# Estimates from a network trained on simulations for known or invented materials (not calculations)

- TiAl on β-Ga2O3(100): ML-r2SCAN areal energy density of the interface -2.9 J m⁻²
- ZrNi2Ga/c-BN(110) metal-semiconductor junction: ML-r2SCAN areal energy density of the interface 3.3 J m⁻²
- Ti2Pd3/ZnSe(001) metal-semiconductor junction: ML-r2SCAN areal energy density of the interface 0.4 J m⁻²
- ErBi/GaSb(110) metal-semiconductor junction: ML-r2SCAN areal energy density of the interface 0.2 J m⁻²
- ScCu/GaP(001) metal-semiconductor junction: ML-r2SCAN areal energy density of the interface -1.2 J m⁻²
- NbC/BAs(110) metal-semiconductor junction: ML-r2SCAN areal energy density of the interface 1.2 J m⁻²
- Pt2Ge/4H-SiC(0001) metal-semiconductor junction: ML-r2SCAN areal energy density of the interface 0.6 J m⁻²
- CrB/GaP(110) metal-semiconductor junction: ML-r2SCAN areal energy density of the interface 2.0 J m⁻²
- Ta/GaAs(110) metal-semiconductor junction: ML-r2SCAN areal energy density of the interface 0.4 J m⁻²
- ScRu/6H-SiC(000-1) metal-semiconductor junction: ML-r2SCAN areal energy density of the interface 1.1 J m⁻²
- Pt3Ga/AlGaN2(10-10) metal-semiconductor junction: ML-r2SCAN areal energy density of the interface 1.4 J m⁻²
- NbSi2/β-Ga2O3(100) metal-semiconductor junction: ML-r2SCAN areal energy density of the interface 1.0 J m⁻²
- Sc3Si5/InAs(001) metal-semiconductor junction: ML-r2SCAN areal energy density of the interface 0.2 J m⁻²
- ErSb/GaAs(110) metal-semiconductor junction: ML-r2SCAN areal energy density of the interface 0.3 J m⁻²
- CaAg/SiGe(110) metal-semiconductor junction: ML-r2SCAN areal energy density of the interface -0.1 J m⁻²
- CaBi2 on Ga2AsP(001): ML-r2SCAN areal energy density of the interface -0.1 J m⁻²